Surrogate-model predictions

When fcc Ag(100) grown on cubic MnO(100) is calculated with estimated r2SCAN+rVV10 (remark: this method failed a lab check: work of separation), the interface separation energy is 1.06 J m-2.
When cubic CoSi(111) grown on hexagonal NbSe<sub>2</sub>(0001) is calculated with estimated r2SCAN+rVV10, the interface separation energy is 2.33 J m-2.
When hexagonal Mg(10-11) grown on mullite-type Bi<sub>2</sub>Al<sub>4</sub>O<sub>9</sub>(100) is calculated with estimated r2SCAN+rVV10 (remark: this method failed a lab check: work of separation), the interface separation energy is 1.17 J m-2.
When 1T-PtTe<sub>2</sub>(0001) grown on orthorhombic NiSi(001) is calculated with estimated r2SCAN+rVV10, the interface separation energy is 1.08 J m-2.
We ran estimated r2SCAN+rVV10 on Pnma SrNbO3(010) on P-6m2 WN(10-10) and found that its interface separation energy is 2.78 J m-2.
We ran estimated r2SCAN+rVV10 on orthorhombic TcP<sub>3</sub>(100) grown on wolframite InNbO<sub>4</sub>(010) and found that its interface separation energy is 1.23 J m-2.
We ran estimated r2SCAN+rVV10 on P42/nmc ZrO2(001) on Fm-3m AgBr(100) and found that its interface separation energy is 0.44 J m-2.
We ran estimated r2SCAN+rVV10 on Pm-3n Mo3Ge(100) on Fm-3m HoS(100) and found that its interface separation energy is 2.03 J m-2.
When cubic V<sub>3</sub>Ge(110) grown on cubic MgAu(110) is calculated with estimated r2SCAN+rVV10, the interface separation energy is 2.89 J m-2.
We ran estimated r2SCAN+rVV10 on trigonal Hf<sub>2</sub>N<sub>2</sub>S(01-11) grown on trigonal SrMg<sub>2</sub>N<sub>2</sub>(10-11) and found that its interface separation energy is 1.36 J m-2.
When hexagonal YB<sub>2</sub>(10-10) grown on tetragonal MgF<sub>2</sub>(110) is calculated with estimated r2SCAN+rVV10 (remark: this method failed a lab check: work of separation), the interface separation energy is 1.52 J m-2.
We ran estimated r2SCAN+rVV10 on the Cd(0001)–MoO<sub>2</sub>(010) interface (remark: this method has passed no lab check, and failed one on pairs that react) and found that its work of interfacial separation per unit area is 0.65 J m-2.
We ran estimated r2SCAN+rVV10 on cubic CoGa(111) grown on rhombohedral Ni<sub>3</sub>Se<sub>2</sub>(10-11) and found that its interface separation energy is 2.14 J m-2.
We ran estimated r2SCAN+rVV10 on P6/mmm Li3N(10-10) on F-43m CuCl(110) and found that its interface separation energy is 0.45 J m-2.
When Cu3Au(111) on GaN(11−20) (wurtzite structure) is calculated with estimated r2SCAN+rVV10 (remark: this method failed its lab check), the work of interfacial separation per unit area is 1.61 J m-2.
We ran estimated r2SCAN+rVV10 on hexagonal NbAu<sub>2</sub>(10-10) grown on cubic LaMg<sub>2</sub>(111) and found that its interface separation energy is 2.9 J m-2.
When fcc Au(111) grown on hexagonal WC(10-10) is calculated with estimated r2SCAN+rVV10, the interface separation energy is 2.25 J m-2.
When hexagonal Ta<sub>4</sub>AlC<sub>3</sub>(0001) grown on orthorhombic Si<sub>2</sub>N<sub>2</sub>O(110) is calculated with estimated r2SCAN+rVV10 (remark: this method failed a lab check: work of separation), the interface separation energy is 2.54 J m-2.
We ran estimated r2SCAN+rVV10 on tetragonal Sn(100) grown on orthorhombic CaBr<sub>2</sub>(010) (remark: this method failed a lab check: work of separation) and found that its interface separation energy is 0.22 J m-2.
When orthorhombic YGe<sub>3</sub>(010) grown on tetragonal AgLaOS(102) is calculated with estimated r2SCAN+rVV10 (remark: this method failed a lab check: work of separation), the interface separation energy is 1.7 J m-2.
When tetragonal TaTe<sub>4</sub>(100) grown on rhombohedral SrNiF<sub>6</sub>(10-10) is calculated with estimated r2SCAN+rVV10 (remark: this method failed a lab check: work of separation), the interface separation energy is 0.58 J m-2.
When β′-TaRu(110) grown on tetragonal Ta<sub>2</sub>B(001) is calculated with estimated r2SCAN+rVV10, the interface separation energy is 5.21 J m-2.
When trigonal Co<sub>2</sub>AlSi<sub>2</sub>(11-20) grown on orthorhombic Mo<sub>2</sub>C(101) is calculated with estimated r2SCAN+rVV10, the interface separation energy is 3.63 J m-2.
When Cu(111) on SrHfO3(001) (orthorhombic perovskite structure) is calculated with estimated r2SCAN+rVV10 (remark: this method failed a lab check: a work of adhesion's change between two substrates), the work of interfacial separation per unit area is 1.15 J m-2.